# Output of a DFT surrogate for possibly hypothetical materials (not first-principles results)

ML-DFT-r2SCAN predicts that the LiCuAl2S4 (310) surface (space group Cmc21) has an ionisation energy of 5.22 eV. ML-DFT-HSE06 predicts that Sn6SiO8 (space group P63mc) (remark: without LO-TO splitting) has a highest phonon wavenumber at q = 0 (without LO–TO splitting) of 889 cm-1. ML-r2SCAN with HSE06 band edges predicts that PdIn on top of Si (001) (remark: this method failed a lab check) has an n-type barrier height of 0.64 eV. an ML model of the study of a defect (r2SCAN, against HSE06's band edges) gives the Mg_{Y} defect in YSc3O6 (space group Ia-3) (remark: further charges may be stable) an E_form (mid-gap Fermi level, growth conditions favoring the defect) of -0.05 eV. ML-DFT-r2SCAN predicts that the (110) surface of Fe5Be3 (space group P4/mmm) has a work function Φ of 4.82 eV. ML-DFT-r2SCAN predicts that Na3As (sodium arsenide) (space group P63/mmc) has an ε(0) of 13.0. ML-DFT-r2SCAN predicts that La2Pd6SiB (space group R-3m) has a bulk modulus of 128 GPa. ML-DFT-HSE06 gives the Cs6CdP4Br18Cl2 (01-13) surface (space group P-3m1) (from the bulk band edges) an ionisation energy of 6.00 eV. ML-DFT-HSE06 gives Cs3YH6 (space group P21/c) an estimated VBM–CBM gap of 3.82 eV. ML-r2SCAN+D3 predicts that glassy AsTeSe (atomic ratio As:Te:Se = 26:62:12) (remark: a learned potential made the glass) has an estimated gap without tail states of 0.99 eV. ML-DFT-r2SCAN gives the (10-10) surface of Ti6InAl (space group P-6m2) an E_surf of 1.92 J m-2. ML-DFT-r2SCAN predicts that Rh in dilute solid solution in Sb (antimony) (space group I41/amd) has an E_sol relative to the pure solute element of -0.47 eV. ML-r2SCAN+D4 gives ordered Mg0.5Cd0.5S (space group P4/mmm) (temperature: 300) a Tr(κ_L)/3 of the isotopically pure material at 300 K (BTE, r2SCAN functional) of 4.6 W/(m K). ML-r2SCAN+rVV10 predicts that the Mo2C (101)/Rh (001) interface (remark: this method failed a lab check) has a separation work of 4.77 J m-2. ML-r2SCAN with HSE06 band edges predicts that Mn on Sn's site in Bi2MnSnS6 (space group C2/m) (remark: further charges may be stable) has a (0/+) defect level above the top of the valence band of 0.33 eV. ML-r2SCAN+D4 gives SrMg4Ni (space group Pmma) a formation energy per atom of -0.06 eV atom⁻¹. ML-DFT-r2SCAN predicts that K2CdSiO4 (space group I-4) has a r2SCAN electronic dielectric constant of 2.80. ML-DFT-r2SCAN predicts that the ZrZn7 (211) surface (space group P4/mmm) has a work function Φ of 4.11 eV. ML-DFT-HSE06 predicts that glassy GaGeSiTe (atomic ratio Ga:Ge:Si:Te = 7:19:29:45) (remark: a learned potential made the glass) has an estimated gap without tail states of 1.52 eV. ML-DFT-r2SCAN gives ONi5Al4 (space group P4/mmm) a bulk modulus of 181 GPa. ML-r2SCAN+rVV10 with HSE06 band edges predicts that the As_{Te} defect in AgZnInTe3 (space group Cm) (remark: further charges may be stable) has a (-/0) defect level above the top of the valence band of 0.03 eV. ML-DFT-r2SCAN predicts that SrScV2Si4 (space group P-1) has an orientation-averaged linear expansion coefficient α(300 K) of 9.9 ×10⁻⁶ K⁻¹. an ML model of a learned potential predicts that glassy Ga–Mg–O–N (37.7 at.% Ga, 4.7 at.% Mg, 50.8 at.% O and 6.9 at.% N) has a mass density ρ_m of 4.19 g cm⁻³. ML-RPBE predicts that the Zr5Sn3Si (10-10) surface (space group P63/mcm) has a ΔE_H (RPBE) of -0.76 eV. ML-r2SCAN+rVV10 gives glassy Sr–Al–Zr–O (36.2 at.% Sr, 9.4 at.% Al, 1.4 at.% Zr and 53.1 at.% O) (remark: a learned potential made the glass) a material density of 4.28 g cm⁻³. ML-DFT-r2SCAN predicts that the (110) surface of ZrHfTc2 (space group Fm-3m) has an O adsorption energy (r2SCAN) of -2.45 eV. ML-DFT-r2SCAN gives the AgMgGaSe3 (010) surface (space group Cm) an ionisation energy of 5.82 eV. ML-r2SCAN+rVV10 predicts that K2Cu3S2Cl (space group R-3m) has a m_h* of 1.26 m_e. ML-DFT-r2SCAN gives BaInSi4N7 (space group P63mc) (temperature: 300 K) a κ_lat without phonon-isotope scattering of 14.2 W/(m K). ML-r2SCAN+rVV10 with HSE06 band edges gives the fcc Ni (100)/SnSe (100) [Pnma] interface (remark: this method failed a lab check) an n-type barrier height of 0.11 eV. ML-DFT-r2SCAN predicts that the amorphous SiO2/HfO2 interface modified by an oxide layer of 75 at.% Sb and 25 at.% Dy on a cation basis (remark: a learned potential made the glass; this method failed a lab check; the HfO2 is largely crystalline) has a change in threshold voltage of -0.240 V. ML-r2SCAN+rVV10 with HSE06 band edges predicts that trigonal MgBr2 (0001) on top of rhombohedral InSe (0001) has a valence band offset (film relative to the substrate) of -2.27 eV.